| Formula | Symmetry | Method | Refractive index at 589 nm |
|---|---|---|---|
| C9H9Al3N2O3 | P-1 | ML-r2SCAN+rVV10 shifted to the HSE06 gap | 1.79 |
| Ge2OsTe2 | P21/c | ML-r2SCAN+rVV10 shifted to the HSE06 gap | 5.00 |
| AsBa2InO6 | Fm-3m | ML-r2SCAN shifted to the HSE06 gap | 2.14 |
| AuCs2Te2 | Immm | ML-r2SCAN+rVV10 shifted to the HSE06 gap | 2.84 |